These calculated values have been blurred a little, so none is exact

According to approximate DFT-HSE06, the Si(N)–Mg(Si) complex in β-silicon nitride (P6₃/m, hexagonal) has a transition level below conduction band (-2/-3) of 1.4 eV.
According to approximate DFT-r2SCAN, Mn migration by the interstitial mechanism in ZnSe (F-43m) (zinc-blende, charge +2, unpaired electrons: 5) has a migration barrier (in all three dimensions) of 0.54 eV.
According to approximate DFT-HSE06, N on C's site next to N on C's site in C (Fd-3m) has a binding energy (positive if they attract) (Fermi level at the conduction band's bottom) of 2.23 eV.
At the approximate DFT-HSE06 level, V(O)-mediated Cl(O) diffusion in bixbyite scandium oxide (1+ charge state) (remark: At the lowest form or the saddle a carrier is only weakly bound, and spreads over much of the supercell) shows a migration barrier (in all three dimensions) of 2.61 eV.